Machine-learning estimates, not calculations

hexagonal LaGa2 (0001) grown on cubic TmAu (111) / estimated r²SCAN+rVV10 / work of separation 2.43 J/m²
Ba (110) on top of TiSi (001) / estimated r²SCAN+rVV10 (remark: this method has passed no lab check, and failed one on pairs that react) / work of separation 1.55 J/m²
fcc Cu (110) grown on body-centered cubic W (100) / estimated r²SCAN+rVV10 / work of separation 4.37 J/m²
cubic Rb2SnCl6 (110) grown on cubic spinel ZnAl2S4 (110) / estimated r²SCAN+rVV10 / work of separation 0.3 J/m²
B2 YbIn (110) grown on rhombohedral NdAlO3 (0001) / estimated r²SCAN+rVV10 (remark: this method failed a lab check: work of separation) / work of separation 1.5 J/m²
3C-Ag (111) grown on trigonal Mg3Sb2 (0001) / estimated r²SCAN+rVV10 (remark: this method failed a lab check: work of separation) / work of separation 1.23 J/m²
Pt3Sn (111) on top of NbB (111) / estimated r²SCAN+rVV10 (remark: this method has passed no lab check, and failed one on pairs that react) / work of separation 3.91 J/m²
tetragonal ZnF2 (100) grown on tetragonal InGaSb2 (001) [zincblende (100)] / estimated r²SCAN+rVV10 / work of separation 0.45 J/m²
hexagonal TaS2 (0001) grown on α-CaF2 (111) / estimated r²SCAN+rVV10 (remark: this method failed a lab check: work of separation) / work of separation 0.24 J/m²
orthorhombic Nb2C (100) grown on cubic Sc3InN (100) / estimated r²SCAN+rVV10 / work of separation 3.4 J/m²
tetragonal CoSn2 (100) grown on orthorhombic VB (001) / estimated r²SCAN+rVV10 / work of separation 2.5 J/m²
Cmcm Pd3S(001) on P63/mmc Cd(0001) / estimated r²SCAN+rVV10 / work of separation 2.38 J/m²
cubic Ca (100) grown on rutile-type IrO2 (101) / estimated r²SCAN+rVV10 / work of separation 3.75 J/m²
Pm-3m Ti3InN(111) on Pm-3m Ti3AlC(110) / estimated r²SCAN+rVV10 / work of separation 3.69 J/m²
cubic HfN (100) grown on W5Si3-type V5Si3 (100) / estimated r²SCAN+rVV10 / work of separation 5.04 J/m²
hexagonal NiAs (10-10) grown on NaCl-type InTe (110) / estimated r²SCAN+rVV10 / work of separation 0.81 J/m²